Estimated by a model fitted to DFT

Compound	Symmetry	System	Theory	Remark	Result
cuprite Cu2O	-	nearest-neighbor C_Cu–Lu_Cu pair	estimated hybrid DFT (HSE06)	shallow levels aren't counted	ε(0/1+) − Ev 1.67 eV
Al2O3	R-3c	W migration by the interstitial mechanism, corundum, charge +4	estimated hybrid DFT (HSE06)	-	migration barrier 4.13 eV
4H-SiC	P63mc	B on Si's site next to Sn on C's site	surrogate hybrid DFT (HSE06)	-	pairing energy for Fermi energy at the valence band edge (> 0 is attractive) 2.64 eV
AlAs	-	Zr_i diffusion, charge state +4	ML-predicted DFT (r2SCAN)	-	migration barrier 2.07 eV
α-quartz SiO2	-	nearest-neighbor Li_Si–K_i pair	ML-hybrid DFT (HSE06)	-	pairing energy for (Li_Si–K_i)¹⁺ formed from Li_Si⁰ + K_i¹⁺ (> 0 is attractive) 1.83 eV
YOF	R-3m	Nb migration by the interstitial mechanism, rhombohedral, charge +5	surrogate hybrid DFT (HSE06)	-	migration barrier 2.69 eV
wurtzite AlN	P63mc	Ag on Al's site next to Cl on N's site	surrogate hybrid DFT (HSE06)	-	pairing energy for neutral defects (> 0 is attractive) 9.06 eV
ferroelectric orthorhombic HfO2	-	nearest-neighbor Si_Hf–Te_O pair	ML-estimated hybrid DFT (HSE06)	shallow levels aren't counted	ε(0/2+) − Ev 2.11 eV